Estimates from a network trained on simulations for materials that may not exist (not first-principles results).

ML-r2SCAN with hybrid band edges gives an a-Be₀.₉Ge₀.₁O₁.₁/GaN stack (remark: a learned potential made the glass; this method failed a lab check) an electron barrier of 2.59 eV. ML-r2SCAN with hybrid band edges gives an a-Zr₀.₈Al₀.₂O₁.₃₈N₀.₃₅/InAs stack (remark: a learned potential made the glass; this method failed a lab check) an electron barrier of 2.54 eV. ML-r2SCAN with hybrid band edges gives amorphous Al0.8Ga0.2O1.5 on SiGe (remark: a learned potential made the glass; this method failed a lab check) an electron barrier of 1.39 eV. ML-r2SCAN with hybrid band edges predicts that an a-MgO₀.₈₆As₀.₁/1L-MoS₂ stack (remark: a learned potential made the glass; this method failed a lab check) has an electron barrier of 2.53 eV. ML-r2SCAN with hybrid band edges predicts that amorphous Zn0.7Y0.3O0.7N0.3 on GaAs (remark: a learned potential made the glass; this method failed a lab check) has an electron barrier of 0.02 eV. ML-r2SCAN with hybrid band edges predicts that an a-Be₀.₅Hf₀.₅O₀.₉₁N₀.₃₉/1L-MoS₂ stack (remark: a learned potential made the glass; this method failed a lab check) has an electron barrier of 2.35 eV. ML-r2SCAN with hybrid band edges predicts that an a-Zn₀.₉Zr₀.₁O₁.₁/4H-SiC stack (remark: a learned potential made the glass; this method failed a lab check) has an electron barrier of -1.63 eV. ML-r2SCAN with hybrid band edges predicts that an a-SiO₀.₄₄N₁.₀₄/GaN stack (remark: a learned potential made the glass; this method failed a lab check) has an electron barrier of 2.63 eV.